These calculated values have been blurred a little, so none is exact.

For the binding energy (positive if they attract) (between neutral defects) of F on S's site next to O on S's site in 2H-MoS2 (P63/mmc), approximate HSE06 yields 0.68 eV.
Approximate HSE06 puts the binding energy (positive if they attract) (between neutral defects) for Ta on W's site next to a vacancy of S in 2H-WS2 (P63/mmc) at -0.03 eV.
[approximate HSE06] The binding energy (positive if they attract) (between neutral defects) for Hf on Al's site next to Zn on Al's site in α-Al2O3 (R-3c) is about 6.55 eV.
The approximate HSE06 number for the binding energy (positive if they attract) (between neutral defects) of N substituting for O paired with N substituting for O in theta-Al₂O₃ is 2.1 eV.
The approximate HSE06 binding energy (positive if they attract) (between neutral defects) for F on O's site next to interstitial H in InGaZnO4 (P2/m, an ordered alloy) is -0.13 eV.
The binding energy (positive if they attract) (between neutral defects) that approximate HSE06 assigns to Ga substituting for Al paired with Cu at an interstitial site in corundum (Al₂O₃) is about 1.57 eV.
For the binding energy (positive if they attract) (between neutral defects) of Sb substituting for Sn paired with an O-site vacancy in tetragonal rutile SnO₂, approximate HSE06 yields 0.7 eV.
Based on approximate HSE06, the binding energy (positive if they attract) (between neutral defects) for Hf on In's site next to a vacancy of Ga in InGaZnO4 (P2/m, an ordered alloy) (remark: Hf_In–v_Ga can rearrange into a lower defect; the host may rearrange around v_Ga(0); v_Ga can rearrange into a lower defect) is estimated at 2.39 eV.
Next is Ca substituting for Al paired with Ge substituting for Al in α-Al₂O₃, where approximate HSE06 puts the binding energy (positive if they attract) (between neutral defects) at 5.8 eV.
The approximate HSE06 number for the binding energy (positive if they attract) (between neutral defects) of Si substituting for Al paired with an Al-site vacancy in AlN (aluminum nitride) (remark: v_Al can rearrange into a lower defect) is 5.1 eV.
With exchange and correlation described by approximate HSE06, the binding energy (positive if they attract) (between neutral defects) for Sn substituting for In paired with H at an interstitial site in CuAu-I ordered InGaAs₂ (P4̄m2, no. 115, an ordered alloy) is about -0.18 eV.
Applied to Ba substituting for Hf paired with Mg substituting for Hf in baddeleyite-type HfO₂ (remark: the host may rearrange around Ba_Hf–Mg_Hf(0); the host may rearrange around Ba_Hf(0)), approximate HSE06 gives the binding energy (positive if they attract) (between neutral defects) as 1.71 eV.
